YTeZn2 in Cmcm, #63 by ML-r²SCAN => reflectance (450 nm) 42.4 %
Y2Ru3AlGe4 in P-4m2 by ML-r²SCAN => reflectance (450 nm) 42.1 %